Surrogate-model predictions (not simulated directly):

| Formula | Symmetry | System | Theory | Ionization potential [eV] |
|---|---|---|---|---|
| (011) orthorhombic Na2Be3Zn12CoSe17 surface | P212121 | from the bulk band edges | ML-r2SCAN meta-GGA | 5.6 |
| (111) monoclinic Ag2ZnGeS4 surface | P21/c | from the bulk band edges | ML-r2SCAN meta-GGA | 6.0 |
| MgSnP2 | P21/c | (001) surface, from the bulk band edges | ML-HSE06 hybrid DFT | 5.4 |
| (001) tetragonal Tl5S2I surface | I4/mcm | from the bulk band edges | ML-HSE06 hybrid DFT | 4.5 |
| Al2Ge7Se | I-4m2 | (001) surface, from the bulk band edges | ML-HSE06 hybrid DFT | 5.0 |
| InTiThF6 | C2/c | (001) surface, from the bulk band edges | ML-r2SCAN+U | 4.1 |
| Ba3Mn2HfO9 | R-3m | (10-11) surface, from the bulk band edges | ML-HSE06 hybrid DFT | 5.4 |
| monoclinic VCrO4 (vanadium chromium oxide) | C2/m | (110) slab, from the bulk band edges | ML-HSE06 hybrid DFT | 7.3 |
| tetragonal caesium borohydride (CsBH4) | P42/nmc | (101) slab, from the bulk band edges | ML-r2SCAN meta-GGA | 6.6 |
| (110) tetragonal ZnFeGeO4 surface | P4122 | from the bulk band edges | ML-r2SCAN+U | 5.2 |
| (001) tetragonal NbP2S8 surface | P-4n2 | from the bulk band edges | ML-r2SCAN meta-GGA | 5.7 |
| orthorhombic Ba4CdS5 (barium cadmium sulfide) | Immm | (010) slab, from the bulk band edges | ML-r2SCAN meta-GGA | 4.6 |
| (20-1) monoclinic Ba2SrTeO6 surface | C2/m | from the bulk band edges | ML-HSE06 hybrid DFT | 4.0 |
| (212) triclinic Ba2Ca3Se3S2 surface | P-1 | from the bulk band edges | ML-r2SCAN+rVV10 | 4.7 |
| monoclinic BeNi4O5 (beryllium nickel oxide) | C2/m | (31-2) slab, from the bulk band edges | ML-HSE06 hybrid DFT | 5.8 |
| Al16O23 | C2 | (001) surface, from the bulk band edges | ML-HSE06 hybrid DFT | 6.7 |